Estimates for ideal, clean interfaces

hexagonal Ti(0001)/orthorhombic MgB4(100) interface / ML-estimated r2SCAN+rVV10 (remark: this method failed a lab check: work of separation) / work per unit area to separate the interface into two free surfaces 3.52 J/m²
body-centered cubic V(111)/orthorhombic GeS(001) interface / ML-estimated r2SCAN+rVV10 (remark: this method failed a lab check: work of separation) / work per unit area to separate the interface into two free surfaces 4.16 J/m²
fcc Cu(110)/cubic FeNi3(111) interface / ML-estimated r2SCAN+rVV10 / work per unit area to separate the interface into two free surfaces 3.35 J/m²
tetragonal Mo2N(101)/tetragonal Pd4S(100) interface / ML-estimated r2SCAN+rVV10 / work per unit area to separate the interface into two free surfaces 4.55 J/m²
orthorhombic perovskite NaMgF3(001)/monoclinic Lu2WO6(001) interface / ML-estimated r2SCAN+rVV10 / work per unit area to separate the interface into two free surfaces 1.45 J/m²
TiAl(101)/Si-ended caesium chloride-type RuSi(111) / ML-estimated r2SCAN+rVV10 (remark: this method has passed no lab check, and failed one on pairs that react) / reversible work per unit area to separate the interface into two free surfaces 3.29 J/m²
P4/mmm TaRu(101) on C2/c GdNbO4(22-1) / ML-estimated r2SCAN+rVV10 (remark: this method failed a lab check: work of separation) / work per unit area to separate the interface into two free surfaces 2.21 J/m²
I4/mcm CuAl2(110) on R-3m CdCN2(11-20) / ML-estimated r2SCAN+rVV10 (remark: this method failed a lab check: work of separation) / work per unit area to separate the interface into two free surfaces 1.24 J/m²
Ca(001)/V-ended A15-type V3Si(001) / ML-estimated r2SCAN+rVV10 (remark: this method has passed no lab check, and failed one on pairs that react) / reversible work per unit area to separate the interface into two free surfaces 2.01 J/m²
rhombohedral Bi2Se3(0001)/rhombohedral Y6WO12(10-11) interface / ML-estimated r2SCAN+rVV10 / work per unit area to separate the interface into two free surfaces 0.55 J/m²
P42/nmc HfO2(001) on P42/mnm MnO2(100) / ML-estimated r2SCAN+rVV10 / work per unit area to separate the interface into two free surfaces 1.89 J/m²
monoclinic Ta6S(10-1)/rhombohedral Al4C3(0001) interface / ML-estimated r2SCAN+rVV10 (remark: this method failed a lab check: work of separation) / work per unit area to separate the interface into two free surfaces 1.76 J/m²
tetragonal Nb3B2(100)/cubic BAs(110) interface / ML-estimated r2SCAN+rVV10 (remark: this method failed a lab check: work of separation) / work per unit area to separate the interface into two free surfaces 2.92 J/m²
hexagonal MoP(10-10)/B2 SmRh(110) interface / ML-estimated r2SCAN+rVV10 / work per unit area to separate the interface into two free surfaces 3.08 J/m²
Fm-3m Rh(100) on P6/mmm YSi2(11-20) / ML-estimated r2SCAN+rVV10 / work per unit area to separate the interface into two free surfaces 4.31 J/m²
hexagonal NbSi2(10-11)/orthorhombic SrSi6N8(010) interface / ML-estimated r2SCAN+rVV10 (remark: this method failed a lab check: work of separation) / work per unit area to separate the interface into two free surfaces 2.25 J/m²
Fd-3m Ge(100) on R-3m KLaTe2(01-12) / ML-estimated r2SCAN+rVV10 / work per unit area to separate the interface into two free surfaces 0.94 J/m²
hexagonal Co(10-10)/scheelite-type SrZnF4(001) interface / ML-estimated r2SCAN+rVV10 (remark: this method failed a lab check: work of separation) / work per unit area to separate the interface into two free surfaces 0.94 J/m²
hexagonal BaAg5(11-21)/cubic K2Pt(110) interface / ML-estimated r2SCAN+rVV10 (remark: this method failed a lab check: work of separation) / work per unit area to separate the interface into two free surfaces 0.98 J/m²
tetragonal Zr3Te(110)/L12 ScRh3(100) interface / ML-estimated r2SCAN+rVV10 / work per unit area to separate the interface into two free surfaces 5.6 J/m²
orthorhombic Mo2C(101)/cubic FeRh(110) interface / ML-estimated r2SCAN+rVV10 / work per unit area to separate the interface into two free surfaces 4.01 J/m²
tetragonal Ba3TiS5(001)/cubic LiBr(100) interface / ML-estimated r2SCAN+rVV10 / work per unit area to separate the interface into two free surfaces 0.37 J/m²
rutile-type RuO2(100)/tetragonal PdHg(101) interface / ML-estimated r2SCAN+rVV10 / work per unit area to separate the interface into two free surfaces 1.06 J/m²
V(110) on Ni2B(101) (CuAl2 structure) / ML-estimated r2SCAN+rVV10 (remark: this method has passed no lab check, and failed one on pairs that react) / reversible work per unit area to separate the interface into two free surfaces 5.28 J/m²